{"formula": "Li₂Ca₃Sn₂ intermetallic", "sg": "Immm, orthorhombic", "xc": "ML-r2SCAN meta-GGA", "ΔEf [eV atom⁻¹]": -0.61}
{"formula": "YMg₆Cu₂Te₂O₁₅", "sg": "C2, monoclinic", "xc": "ML-r2SCAN meta-GGA", "ΔEf [eV atom⁻¹]": -2.18}
{"formula": "calcium strontium antimonide (CaSrSb₂)", "sg": "C2/m, monoclinic", "xc": "ML-r2SCAN meta-GGA", "ΔEf [eV atom⁻¹]": -1.10}
{"formula": "TlNp3Te8", "sg": "Pmmn", "xc": "ML-r2SCAN meta-GGA", "ΔEf [eV atom⁻¹]": -0.95}
{"formula": "BaSrSb", "sg": "P4/nmm", "xc": "ML-r2SCAN+rVV10", "ΔEf [eV atom⁻¹]": -1.08}
{"formula": "Al2Zn2Cu5O10", "sg": "P1", "xc": "ML-r2SCAN meta-GGA", "ΔEf [eV atom⁻¹]": -1.56}
{"formula": "ScAlGa₂Ge₂Ru₆", "sg": "Fm-3, cubic", "xc": "ML-r2SCAN meta-GGA", "ΔEf [eV atom⁻¹]": -0.49}
{"formula": "YMo2Ga2", "sg": "I4/mmm", "xc": "ML-r2SCAN meta-GGA", "ΔEf [eV atom⁻¹]": -0.29}
{"formula": "cesium praseodymium manganese telluride (CsPrMnTe₃)", "sg": "Cmcm, orthorhombic", "xc": "ML-r2SCAN+rVV10", "ΔEf [eV atom⁻¹]": -1.34}
{"formula": "lutetium chromium molybdenum oxide (LuCrMo₄O₁₂)", "sg": "P2₁/c, monoclinic", "xc": "ML-r2SCAN+U", "ΔEf [eV atom⁻¹]": -2.34}
{"formula": "Ta₁₁Cr₄ intermetallic", "sg": "P4₂/mnm, tetragonal", "xc": "ML-r2SCAN meta-GGA", "ΔEf [eV atom⁻¹]": 0.07}
{"formula": "SbTe", "sg": "P-3m1", "xc": "ML-r2SCAN+D4", "ΔEf [eV atom⁻¹]": -0.10}